# Properties predicted by machine learning for possibly hypothetical materials

compound & symmetry & system & theory & work function φ [eV] \\
\hline
Zr$_3$SnTe & Cmcm & (130) facet & ML-r2SCAN & 3.85 \\